Q: What does ML-r²SCAN+U+rVV10 give for C12H24Ca2NiN6O24 [P-1]?
A: The Poisson ratio (ν) is 0.31.

Task: estimate the ML-DFT (r2SCAN) result for Ba2Sr(BO3)2 [C2/m, no. 12].
Answer: Poisson ratio (ν) 0.31

Q: What does ML-DFT (r2SCAN) give for Hf3PtPd2Al3 [C2/m, no. 12]?
A: The Poisson ratio (ν) is 0.31.

Task: estimate the ML-DFT (r2SCAN) result for F2Y [R-3m, no. 166].
Answer: Poisson ratio (ν) 0.29

Q: What does ML-DFT (r2SCAN) give for Ni5Ga2As4 [Cmce, no. 64]?
A: The Poisson ratio (ν) is 0.33.

Q: What does ML-DFT (r2SCAN) give for Li8CeTi6O18 [P3m1, no. 156]?
A: The Poisson ratio (ν) is 0.28.

Task: estimate the ML-DFT (r2SCAN) result for Ti3WMn2 [P4/mmm, no. 123].
Answer: Poisson ratio (ν) 0.30

Task: estimate the ML-DFT (r2SCAN) result for Ba2Mg(BO3)2 [C2/m].
Answer: Poisson ratio (ν) 0.30

Task: estimate the ML-DFT (r2SCAN) result for Sc5ZnAsPdO13 [R3m, no. 160].
Answer: Poisson ratio (ν) 0.34

Task: estimate the ML-DFT (r2SCAN) result for BaTaAsO6 [P-31c, no. 163].
Answer: Poisson ratio (ν) 0.32

Q: What does ML-DFT (r2SCAN) give for SrCa2(PO4)2 [R-3, no. 148]?
A: The Poisson ratio (ν) is 0.30.

Q: What does ML-r²SCAN+U give for Pt3PbBr6Cl2O24 [P21]?
A: The Poisson ratio (ν) is 0.27.

Task: estimate the ML-DFT (r2SCAN) result for HfCrAs2 [P-3m1, no. 164].
Answer: Poisson ratio (ν) 0.23

Q: What does ML-DFT (r2SCAN) give for SrFe2BP [I4mm, no. 107]?
A: The Poisson ratio (ν) is 0.22.

Task: estimate the ML-DFT (r2SCAN) result for Tb3La2In3 [Immm, no. 71].
Answer: Poisson ratio (ν) 0.29

Q: What does ML-DFT (r2SCAN) give for Sr3Mg2GeS6O25 [C2/m, no. 12]?
A: The Poisson ratio (ν) is 0.24.

Q: What does ML-DFT (r2SCAN) give for ScTa2Al2GaCu3 [C2/m, no. 12]?
A: The Poisson ratio (ν) is 0.26.

Q: What does ML-DFT (r2SCAN) give for Mg5AuIn4 [P4/mmm, no. 123]?
A: The Poisson ratio (ν) is 0.38.

Task: estimate the ML-DFT (r2SCAN) result for Sr3RhGe3 [Cmcm, no. 63].
Answer: Poisson ratio (ν) 0.25

Q: What does ML-r²SCAN+rVV10 give for C6H12N2O5S [P-1, no. 2]?
A: The Poisson ratio (ν) is 0.32.

Task: estimate the ML-DFT (r2SCAN) result for V3In3Rh [Pbcm, no. 57].
Answer: Poisson ratio (ν) 0.28

Q: What does ML-r²SCAN+rVV10 give for LaIr [R-3m, no. 166]?
A: The Poisson ratio (ν) is 0.36.

Q: What does ML-DFT (r2SCAN) give for Zr2TaZnN [P4/mmm, no. 123]?
A: The Poisson ratio (ν) is 0.30.

Task: estimate the ML-DFT (r2SCAN) result for ordered VMnCoGa0.5Al0.5 [P-4m2, no. 115].
Answer: Poisson ratio (ν) 0.22

Q: What does ML-DFT (r2SCAN) give for LiZnF3 [Pnma, no. 62]?
A: The Poisson ratio (ν) is 0.30.

Task: estimate the ML-DFT (r2SCAN) result for Cs11Li4Al3As8 [Pna21, no. 33].
Answer: Poisson ratio (ν) 0.27

Q: What does ML-DFT (r2SCAN) give for PtPd5As [P4/mmm]?
A: The Poisson ratio (ν) is 0.36.

Task: estimate the ML-DFT (r2SCAN) result for HfPt2Zn [P4/mmm].
Answer: Poisson ratio (ν) 0.33

Q: What does ML-r²SCAN+rVV10 give for TlHoSe2 [R-3m, no. 166]?
A: The Poisson ratio (ν) is 0.25.

Task: estimate the ML-DFT (r2SCAN) result for Pt2ZnIn [P4/mmm, no. 123].
Answer: Poisson ratio (ν) 0.35

Q: What does ML-DFT (r2SCAN) give for Ti5Ag2O8 [I4/mmm, no. 139]?
A: The Poisson ratio (ν) is 0.36.

Task: estimate the ML-DFT (r2SCAN) result for Ca8Pd2Au [Cm, no. 8].
Answer: Poisson ratio (ν) 0.33